Output of a DFT surrogate for materials that may not exist

Q: What does ML-r2SCAN give for amorphous Al2O3 covered by Ti3Tl, with 7 O/nm² at the interface (remark: a learned potential made the glass; this method failed a lab check)?
A: The effective work function is 4.0 eV.

Q: What does ML-r2SCAN with HSE06's shift give for amorphous Sb8Se53Te39 (remark: a learned potential made the glass; this method failed a lab check)?
A: The predicted Tauc gap is 0.7 eV.

Task: estimate the ML-r2SCAN+rVV10 result for Si3Ge (210) [P-4m2] [diamond structure (310)] deposited on Ga2O3 (100) [C2/m] (remark: this method failed a lab check).
Answer: work of separation 0.9 J/m²

Q: What does ML-r2SCAN+rVV10 give for trigonal AlGaO8P2 in P-31m?
A: The electron effective mass is 0.5 m_e.

Q: What does ML-r2SCAN give for the (1 5 1) surface plane of orthorhombic YC2 (yttrium dicarbide) in Cmcm?
A: The surface energy is 1.0 J/m2.

Q: What does ML-r2SCAN give for Sr dissolved in Cu at 750 K?
A: The free energy of segregation to grain boundaries is -1.9 eV.

Q: What does ML-r2SCAN give for CuInTiSe3 in P21/m?
A: The hole mass is 0.7 m_e.

Q: What does ML-r2SCAN give for B dissolved in Al at 650 K?
A: The free energy of segregation to grain boundaries is -0.8 eV.

Task: estimate the ML-r2SCAN result for the ZrB12/CdS (0001) contact.
Answer: interface energy 1.0 J/m²

Task: estimate the ML-r2SCAN+rVV10 with HSE06 band edges result for RuAl (100) [Pm-3m] on an AlN (11-20) [P6_3mc] substrate (remark: this method failed a lab check).
Answer: electron barrier 3.1 eV

Task: estimate the ML-r2SCAN+rVV10 result for tetragonal BaO4Sn in I4_1/amd.
Answer: predicted band gap 2.4 eV

Task: estimate the ML-HSE06+SOC result for GaP0.125As0.875/Al0.25In0.75P, pseudomorphic on InP(001) (remark: this method failed a lab check).
Answer: electron barrier from the first layer into the second 0.4 eV

Task: estimate the ML-r2SCAN result for amorphous HfO2 covered by CdZr, with 2 O/nm² at the interface (remark: a learned potential made the glass; this method failed a lab check).
Answer: effective work function 3.7 eV

Task: estimate the ML-r2SCAN result for orthorhombic TiFeB (titanium iron boride) in Cmcm.
Answer: plasma frequency 3.6 eV

Task: estimate the ML-HSE06+SOC result for In0.5Ga0.5P/GaAs0.125P0.875 on ZnSe(001) (remark: this method failed a lab check).
Answer: electron barrier from the first layer into the second -0.1 eV

Q: What does ML-r2SCAN+U give for rhombohedral Y3TiO6 (yttrium titanium oxide) in R-3?
A: The predicted band gap is 1.5 eV.

Q: What does ML-r2SCAN+rVV10 give for Os(0001) on RuO2(110) (rutile structure) (remark: this method failed a lab check)?
A: The work of separation is 2.5 J/m².

Q: What does ML-r2SCAN give for the (0 1 1) surface plane of monoclinic FeTaO4 (iron(III) tantalate) in P2/c (from the bulk band edges)?
A: The ionization potential is 6.6 eV.

Q: What does ML-r2SCAN with HSE06's shift give for amorphous Ge33Sb17Se50 (remark: a learned potential made the glass; this method failed a lab check)?
A: The predicted Tauc gap is 0.9 eV.

Task: estimate the ML-r2SCAN with HSE06's shift result for amorphous 74.2SnO2–18.3SiO2–7.5Ta2O5 (mol%) (remark: a learned potential made the glass; this method failed a lab check).
Answer: predicted Tauc gap 3.2 eV

Q: What does ML-r2SCAN with hybrid band edges give for amorphous Sr0.7Sn0.3O1.3 on Si (remark: a learned potential made the glass; this method failed a lab check)?
A: The electron barrier is 0.4 eV.

Task: estimate the ML model of the study of a defect (r2SCAN+rVV10, against HSE06's band edges) result for a Co substitutional on Mo (CoMo) in α-hafnium molybdate (remark: further charges may be stable).
Answer: defect's formation energy in mid-gap, under the growth that favours it 4.2 eV

Task: estimate the ML-r2SCAN result for a dilute Zn solute in Pt in Fm-3m.
Answer: heat of solution from its element -1.6 eV

Task: estimate the ML-HSE06 result for monoclinic C2H6NiO6 (nickel formate dihydrate) in P2_1/c.
Answer: electronic permittivity 2.4